Ag₃Se₈Y₃Zr in R3̄m, rhombohedral was studied in ML-r²SCAN shifted to the HSE06 gap, where its refractive index at 589 nm (E ⊥ c) equals 3.2.

Within ML-r²SCAN+rVV10, Ag3SbO4 in Pmn21 is found to have a second-order elastic constant C66 of 6 GPa.